Values estimated by a neural network for materials that may not exist

ML-DFT-r2SCAN predicts that ZnIrNiSc in No. 194 has a predicted band gap of 0.00 eV.
ML-DFT-r2SCAN predicts that NpMgGdTe₃PO₉ in No. 2 has a modulus of elasticity in shear of 30.1 GPa.